Predictions of a model fitted to DFT for possibly hypothetical materials (not simulated directly)

ML-r²SCAN+rVV10 run on Cs2SiN2 [Ibam], (010) surface finished: surface energy = 0.21 J/m²
ML-r2SCAN meta-GGA run on Au2Pd5Ag2Ni2Cu5 [I4/mmm, no. 139] finished: predicted band gap = 0.00 eV
ML-r²SCAN+U and HSE06 run on LiAc2MoO6 [P21/c] finished: static dielectric constant = 29.7
ML-r²SCAN+rVV10 with HSE06 band edges run on DyCsS2 [P6_3/mmc, no. 194], fluorine replacing sulfur, at the defect's most favorable μ limit (remark: further charges may be stable) finished: formation energy with Fermi level in mid gap = -0.28 eV